Machine-learning estimates, not calculations

Pd(111) on top of Sb2TeSe2(0001)
functional: estimated r²SCAN+rVV10
remark: this method failed a lab check: work of separation
work of separation: 1.6 J m-2

PrPt2(111) on top of Hf(0001)
functional: estimated r²SCAN+rVV10
work of separation: 3.7 J m-2

Hf(10-10) on top of HfO2(001) (Pbca)
functional: estimated r²SCAN+rVV10
remark: this method failed a lab check: work of separation
work of separation: 2.8 J m-2

Fm-3m HoS(100) on Pnnm NiSb2(010)
functional: estimated r²SCAN+rVV10
work of separation: 1.2 J m-2

Ni3Sn4(001) on top of NbFeSb(100)
functional: estimated r²SCAN+rVV10
remark: this method failed a lab check: work of separation
work of separation: 2.5 J m-2

ErMg(110) on top of MgH2(110)
functional: estimated r²SCAN+rVV10
remark: this method failed a lab check: work of separation
work of separation: 1.5 J m-2

K(110)/YF3(001) (β-YF3 structure)
functional: estimated r²SCAN+rVV10
remark: this method failed a lab check: a work of adhesion's change between two substrates
work of separation: 0.6 J m-2

PrB6(111) on top of YB2(11-20)
functional: estimated r²SCAN+rVV10
work of separation: 2.4 J m-2

CaTe(100) on top of Ca2PI(10-14)
functional: estimated r²SCAN+rVV10
work of separation: 0.9 J m-2

YSi(010) on top of δ-NbN(100)
functional: estimated r²SCAN+rVV10
work of separation: 1.7 J m-2

ZrSi(001) on top of Zr3GeO8(101)
functional: estimated r²SCAN+rVV10
remark: this method failed a lab check: work of separation
work of separation: 1.8 J m-2

Fd-3m ZrMo2(111) on Fm-3m ZrB12(111)
functional: estimated r²SCAN+rVV10
work of separation: 7.5 J m-2

Ga(001) on top of Pd3Te2(010)
functional: estimated r²SCAN+rVV10
work of separation: 1.9 J m-2

1T'-MoTe2(001) on top of BaAg5(10-10)
functional: estimated r²SCAN+rVV10
work of separation: 1.1 J m-2

MgCu2(100) on top of Ag(110)
functional: estimated r²SCAN+rVV10
work of separation: 2.3 J m-2

Pm-3m ScPd3(111) on R-3m Ba2PCl(0001)
functional: estimated r²SCAN+rVV10
remark: this method failed a lab check: work of separation
work of separation: 0.8 J m-2